Q: What does ML-r²SCAN with spin–orbit coupling give for RbCdFCl2 (P2_1/m, no. 11)?
A: The conduction spin splitting is 0 meV.

Task: estimate the ML-DFT (r2SCAN) result for ordered Hf0.5Ti2.5Ta2 (P4/mmm, no. 123).
Answer: elastic constant (C12) 100 GPa